Machine-learning estimates for materials that may not exist

Calculations on HfLaO<sub>4</sub> (R-3m) with ML-r²SCAN yield an absorption of a small sphere in water (700 to 1350 nm) of 17.0 μm²/μm³.
Calculations on Hf4V2CoNi2H6 (Fmm2) with ML-r²SCAN yield a least unscreened plasma energy over polarisations of 1.94 eV.